Estimates, from a fitted model

For each compound: ML-estimated band gap energy [eV]; ML-estimated volume per atom [Å^3]
LuVSe2S8, 1.3, 23.6
RbYbGeO4, 4.1, 15.26
SrSc4C5O17, 5.6, 11.84
CaPr2NiO5, 2.4, 13.50
InP0.87N0.13, 1.0, 24.1
GaN0.99As0.01, 3.2, 11.55
Cu2.07Zn1.06Ge0.8342Sb0.0258Si0.1Se4, 1.5, 21.7
CdSbAgS3 (C2/c), 1.9, 22.7
Mn0.9Cd2.1Si2Te6 (P-31c), 1.1, 29.3
Hf3Ag4Te14, 0.38, 28.7
Ba0.92Cu0.08ZnSO, 2.7, 19.35
Sm2Si1.5C0.5O7, 6.4, 12.34
K3Bi0.98Ta0.02O4 (P-1), 2.2, 18.69
Zn0.1Cu0.9O, 1.6, 11.01
H4Sn0.6Si0.4N2O, 4.1, 9.64
Mg0.15Ti0.85SnO3, 2.1, 14.92
Nd3TmV3IO13, 2.9, 15.36
Bi6BrCu3Se10, 0.58, 26.0
In0.98Ga0.02As, 0.42, 27.8
Ge2As2S2Se3, 1.8, 24.8
Fe7SiSe5I, 1.0, 19.06
Zr0.9SiPt0.1O4 (I41/amd), 5.5, 10.85
HfHg3Cl3Se2Br3 (P21/c), 2.6, 28.7
NaNb0.08Cr0.92O2, 2.7, 10.29